At the ML-r2SCAN level, tetragonal AlAu2V5 (I4mm) shows a plasma frequency of 2.41 eV. According to ML-r2SCAN, orthorhombic HgTc2CrZn3V2Ti (Pmm2) has an estimated bandgap of 0.00 eV. At the ML-r2SCAN+rVV10 level, monolayer α-In2Se3 (tetrahedral In down) on Fe(110) shows an ideal work of separation (unrelaxed) of 3.77 J/m2. At the ML-r2SCAN level, cubic Np3KRb4O12 (Im-3m) (temperature: 300 K) shows a lattice thermal conductivity without isotope scattering of 3.5 W/m-K.